# Approximate values from a learned model for known or invented materials (not simulated directly)

Sr₃TiSe₂O₉ (P4/n, tetragonal), sodium interstitial (Naᵢ) by an ML model of the study of a defect (r2SCAN, against HSE06's band edges) (remark: further charges may be stable) → defect's formation energy in mid-gap, under the growth that favours it 2.26 eV
titanium-gallium-arsenic-selenium glass (29 at.% Ti, 19 at.% Ga, 41 at.% As and 11 at.% Se) by ML-r²SCAN (remark: a learned potential made the glass) → static dielectric constant 19.7
DyHSe (F4̄3m, cubic) by ML-r²SCAN (remark: without LO-TO splitting) → top optical phonon 1004 cm-1
SrHo₂CuO₅ (Pnma, orthorhombic) by ML-r²SCAN (remark: 4f levels left out) → predicted band gap 1.48 eV
tin (Sn) (I4₁/amd, tetragonal), dilute-limit Si incorporation by ML-r²SCAN → heat of solution from its element 0.95 eV
Fd-3m TiW(100) [bcc (100)] on Pnma LaYO3(100) by ML-r2SCAN+rVV10 with HSE06 band edges (remark: this method failed a lab check) → electron barrier 1.89 eV
PdGaS₂ (P312, trigonal) by ML-HSE06 → predicted band gap 0.06 eV
Cd₅SeS₄ (P2₁, monoclinic) by ML-r2SCAN+rVV10 → hole mass 1.08 m_e
Ir(111) on Sb2O3(100) (valentinite structure) by ML-r2SCAN+rVV10 with HSE06 band edges → electron barrier 1.51 eV
Sc₃TaMn₈ (R3m, rhombohedral), neutral scandium monovacancy (V_Sc), Sc-rich by ML-r²SCAN → defect formation energy 3.27 eV
Al-Sr-Ge-O glass (cation ratio Al:Sr:Ge = 70:19:11) by ML-r2SCAN with HSE06's shift (remark: a learned potential made the glass; this method failed a lab check) → predicted Tauc gap 5.07 eV
Na₃Pb₂US₆ (C2/m, monoclinic), lead monovacancy (V_Pb) by ML-r2SCAN with HSE06 band edges (remark: further charges may be stable) → transition level above valence band (0/-1) 0.35 eV
Rb₂ZnCl₄(001)/NiBr₂(0001) by ML-r2SCAN+rVV10 with HSE06 band edges → valence offset (film less substrate) -0.10 eV
a-La₀.₈Si₀.₂O₁.₆/ML WSe₂ gate stack by ML-r2SCAN with hybrid band edges (remark: a learned potential made the glass; this method failed a lab check) → electron barrier 3.06 eV
monolayer PtSe2 on Nb2CS2 by ML-r2SCAN+rVV10 with HSE06 band edges (remark: this method failed a lab check) → electron barrier 1.39 eV
FrNiAlF₆ (Imma, orthorhombic), aluminum vacancy migration, ion charge: 1, path: the easiest by ML-r2SCAN+U on a learned potential's paths → migration barrier 2.30 eV